This document contains no calculations or measurements, only machine-learned estimates of what each named method would give. Some random noise has been added.

Method: ML-estimated HSE06; property: neutral-pair binding energy (positive when the pair is more stable than its separate neutral parts); structure: a complex of Hf on the Si sublattice and interstitial Mn at nearest-neighbour separation in Si (Fd-3m); value: 1.4 eV.
Based on ML-estimated r2SCAN, the relaxed interfacial work of separation for Cu3Au(111) on Ni2Si(101) (Co2Si structure) with B at 3/4 monolayer coverage where the two meet (remark: not checked against measurements) is estimated at 1.9 J/m2.
Going by ML-estimated HSE06, the complex binding energy (sum of the two neutral formation energies minus that of the neutral pair) for an extra Ti atom between lattice sites and interstitial Nb on neighbouring sites in GaAs should be about 1.4 eV.
For reference, the ML-estimated HSE06 binding energy (neutral pair relative to its separate neutral parts, positive if bound) for substitutional Hf on the Mo site next to Si occupying one S site in monolayer MoS2 is 0.4 eV.
For a single vanadium interstitial where Nb3Ir meets Si(111) (remark: an idealized interface), the segregation energy (dopant energy at the best interface site minus that inside the semiconductor) at the ML-estimated r2SCAN level of theory is -2.69 eV.
With ML-estimated HSE06, the binding energy (drop in energy from two distant neutral defects to one neutral pair) for one Ca atom in place of a host Mo atom and Pd at an interstitial site in adjacent positions in the bulk 2H-MoS2 lattice is 1.52 eV.
For the Ca(001)/ScB2(10-11) (aluminium diboride structure) interface after the addition of a sheet density of 5.6e14 Ti atoms per cm² (remark: not checked against measurements), we find the ML-estimated r2SCAN relaxed work of separation (impurity left on the energetically preferred surface) to be 1.5 J/m2.
ML-estimated r2SCAN predicts the bulk-to-interface segregation energy for the SrSi/Ge(001) interface with a single Hf interstitial (remark: an idealized interface) to be about -2.1 eV.
